Surrogate-model predictions

polar orthorhombic HfO2, complex of W on the Hf site and W in place of one Hf atom by ML-estimated HSE06 (remark: shallow levels aren't counted) -> transition level above valence band (0/-1) 4.73 eV